Estimates only: a machine-learned model predicted what each named method would give, and no value below is a calculation or measurement. Some random noise has been added.

The value we adopt for the ML-DFT-HSE06 pairing energy (> 0 is attractive) for neutral pair from neutral constituents of an interstitial Hf atom paired with an interstitial Pt atom in germanium is about 0.65 eV.
What does ML-DFT-r2SCAN give for the dopant segregation energy (positive if the dopant prefers the semiconductor interior to every interface site) of the Na interstitial at the interface of a-Ta0.7La0.3O2.2 on Si(001) (remark: an idealized interface; a learned potential made the glass)? -3.15 eV.
Turning to SrSnO3(001) coated with Pd(111), with a sheet density of 1.3e15 S atoms per cm² at the boundary (remark: not checked against measurements), the ML-DFT-r2SCAN separation energy per unit area (after relaxation, impurity kept on the side that minimizes the energy) amounts to about 0.1 J/m^2.
The ML-DFT-HSE06 data give the interstitial binding energy (relative to the existing neutral cluster and a distant neutral interstitial, positive if bound) for the Nb interstitial added to a vacancy whose nearest neighbours include two Ga in diamond cubic elemental silicon (Fd-3m) as 2.76 eV.
Within ML-DFT-HSE06, the complex binding energy for neutral defects (positive if bound) for the C_{Si}-Sc_{i} associate in zinc-blende SiGe (modeled as an ordered alloy) comes to 0.8 eV.
The ML-DFT-HSE06 functional places the E_bind (energy cost of separating the pair) for neutral defects for the complex formed by a nitrogen substitutional on oxygen and a sodium substitutional on hafnium in orthorhombic hafnium(IV) oxide (Pca21, no. 29) at 1.71 eV.
For the work of separation after relaxation of Tl(0001) bonded to BaWO4(001) with 10.3 atoms/nm² of Cl in between (remark: not checked against measurements), ML-DFT-r2SCAN yields 0.1 J/m^2.
Question: For P occupying one Si site at the junction of a-Al2Hf2O7 and Si(001) (remark: an idealized interface; a learned potential made the glass), what is the interface segregation energy (referenced to the dopant inside the semiconductor, negative if the best interface site attracts it) in ML-DFT-r2SCAN? Answer: -0.79 eV.
ML-DFT-r2SCAN | TiO2-terminated SrTiO3(001) coated with Pb(001), with 6.6 Cl atoms per square nanometre at the boundary (remark: not checked against measurements) | relaxed separation energy per unit area | 0.6 J/m^2
The best-site segregation energy obtained with ML-DFT-r2SCAN for interstitial Zn at the buried interface of TiNi2Ga-covered Ge(110) (remark: an idealized interface) is about -1.5 eV.
The ML-DFT-r2SCAN prediction for the solute segregation energy (energy with the dopant at its preferred interface site less that with it in the semiconductor) of substitutional Se at the IrGa (relaxed from COD 1523837)/Si(110) interface (remark: an idealized interface) is -1.8 eV.
The ML-DFT-r2SCAN value of the relaxed work of separation (impurity left on the energetically preferred surface) for TiAl(101) deposited over an amount of C equivalent to 0.81 ML on Ti2N(101) (remark: not checked against measurements) is 3.0 J/m^2.
Note that the ML-DFT-HSE06 interstitial detachment energy (cost of moving the added interstitial far from the cluster, all species neutral) for interstitial N bound to a vacancy whose nearest neighbours include three Mg in diamond-cubic Ge is 4.8 eV.
Question: For Re on Ge's site next to interstitial Zr in diamond-cubic Ge (Fd-3m), what is the association energy (neutral pair from neutral constituents, positive if bound) in ML-DFT-HSE06? Answer: 2.14 eV.
